Estimates, from a fitted model

# ML-estimated E_g [electron-volts]; ML-estimated formation energy [eV/atom]; ML-estimated modulus of elasticity [GPa]; ML-estimated average volume per atom [Å³]
Ga2Nd2PbO8 (C2/m) is 2.91, -2.56, 154, 13.34
Y3SiO6Cl is 6.14, -3.64, 148, 14.03
CrSCl is 1.62, -1.16, 48.7, 20.0
Bi2Se2.7S0.3 is 0.42, -0.30, 51, 28.1
Sr2SiTe2S1.97Se0.03 is 2.07, -1.51, 44.8, 28.7
BiOCl0.23Br0.77 is 2.79, -1.24, 60, 20.2
La2Mn0.8Zn0.2Se2O2 is 1.84, -2.66, 93, 20.0
AgEuSmSe3 is 1.69, -1.71, 65, 25.8